These calculated values have been blurred a little, so none is exact.

For a phosphorus dopant on a nitrogen site next to an oxygen dopant on a nitrogen site in wurtzite GaN, we find the approximate hybrid DFT (HSE06) binding energy (energy cost of separating the pair) for neutral defects to be about -0.02 eV.
For O on N's site next to Si on B's site in BN (F-43m), approximate hybrid DFT (HSE06) gives the binding energy (energy cost of separating the pair) for neutral defects as 2.86 eV.
With exchange and correlation described by approximate hybrid DFT (HSE06), the binding energy (energy cost of separating the pair) for neutral defects for a lithium dopant on a zinc site next to an indium dopant on a zinc site in wurtzite ZnO (remark: a level of Li_Zn(0) may be missing; Li_Zn probably holds its hole too weakly here) is about 2.91 eV.
Estimated binding energy (energy cost of separating the pair) for neutral defects for an yttrium dopant on an aluminum site next to a lanthanum dopant on an aluminum site in sapphire (Al₂O₃) (approximate hybrid DFT (HSE06)): about -0.1 eV.
Q: What is the approximate hybrid DFT (HSE06) binding energy (energy cost of separating the pair) for neutral defects for an antimony dopant on a tin site next to an indium dopant on a tin site in rutile SnO₂? A: 3.3 eV.
The approximate hybrid DFT (HSE06) number for the binding energy (energy cost of separating the pair) for neutral defects of interstitial hydrogen next to interstitial fluorine in monoclinic HfO₂ (P2₁/c) (remark: F_i–H_i can rearrange into a lower defect; the host may rearrange around F_i(0); F_i can rearrange into a lower defect) is about 4.76 eV.
The binding energy (energy cost of separating the pair) for neutral defects that approximate hybrid DFT (HSE06) assigns to a tin dopant on a germanium site next to an arsenic dopant on a silicon site in zinc blende Si₀.₅Ge₀.₅ (an ordered alloy) (remark: As_Si–Sn_Ge(+1) can rearrange into a lower defect; Sn_Ge(0) can rearrange into a lower defect) is 0.34 eV.
For reference, the approximate hybrid DFT (HSE06) binding energy (energy cost of separating the pair) for neutral defects for interstitial hydrogen next to a tin dopant on a gallium site in monoclinic ZnGaInO₄ (P2/m, an ordered alloy) is -0.23 eV.
